β-AlInxGa1−xO3 (x = 0.25)/β-AlInxGa1−xO3 (x = 0.5) heterojunction, (010) orientation, at the in-plane lattice constant of β-Al0.25Ga1.75O3 by an ML model of a dielectric-dependent hybrid with spin–orbit coupling (remark: this method failed a lab check) → conduction-band edge of β-AlIn0.5Ga0.5O3 above that of β-AlIn0.25Ga0.75O3 -0.62 eV
Zr2AgB (space group P63/mmc) by ML-DFT-r2SCAN (remark: without LO-TO splitting) → highest Γ-point phonon frequency 529 cm-1